ML-r2SCAN gives the (101) surface of C10H22N4O8 in P1 a surface energy per unit area of 0.2 J/m2. ML-r2SCAN predicts that the (102) surface of Ta2BaSb4S6 in Pbca has a surface energy per unit area of 0.4 J/m2. ML-r2SCAN gives the (111) surface of Al2In2Re4As3W2 in Fm-3m a surface energy per unit area of 1.2 J/m2. ML-r2SCAN predicts that the (001) surface of AgNa3 in Pmmn has a surface energy per unit area of 0.3 J/m2. ML-r²SCAN+rVV10 gives the (120) surface of RbKBr4 in P2_12_12_1 a surface energy per unit area of 0.2 J/m2. ML-r²SCAN+rVV10 gives the (11-21) surface of Zr9C in P6322 a surface energy per unit area of 2.1 J/m2. ML-r2SCAN predicts that the (010) surface of Zn15Cd8CaS24 in P-1 has a surface energy per unit area of 0.5 J/m2. ML-r2SCAN gives the (01-12) surface of As3VSe4 in R-3 a surface energy per unit area of 0.2 J/m2. ML-r2SCAN predicts that the (100) surface of Rb4Pd2O in C2/m has a surface energy per unit area of 0.2 J/m2. ML-r²SCAN+rVV10 predicts that the (113) surface of Mg4Te3Se in P-4m2 has a surface energy per unit area of 0.5 J/m2. ML-r2SCAN predicts that the (010) surface of SnZn2SiN4 in Pc has a surface energy per unit area of 1.8 J/m2. ML-r2SCAN gives the (110) surface of NbRh in P4/mmm a surface energy per unit area of 2.6 J/m2. ML-r2SCAN predicts that the (110) surface of V7Fe in P4/mmm has a surface energy per unit area of 2.6 J/m2. ML-r2SCAN predicts that the (100) surface of Sn4InSr in Immm has a surface energy per unit area of 0.5 J/m2. ML-r2SCAN predicts that the (211) surface of AlZnIr6 in Pm-3 has a surface energy per unit area of 2.3 J/m2. ML-r²SCAN+rVV10 gives the (111) surface of Al2MnAuSi2 in Pmn21 a surface energy per unit area of 1.4 J/m2.